Learned estimates of DFT results:

compound  symmetry  case  method  remark  result
amorphous Co67P26Ge7 oxide  -  -  ML-r²SCAN+rVV10  a learned potential made the glass  E$_{form}$ -2.02 eV/atom
SiN3  Imma  Si vacancy, in the growth that favours it most  ML-r²SCAN with HSE06 band edges  further charges may be stable  E$_{form}$ (E$_{F}$ at midgap) 5.32 eV